bilayer HgB2N2H10 was studied in ML-r2SCAN+rVV10 (remark: this method failed a lab check), where its work of separation equals 0.26 J/m². two-layer Li2WSe4 was studied in ML-r2SCAN+rVV10 (remark: this method failed a lab check), where its work of separation equals 0.20 J/m².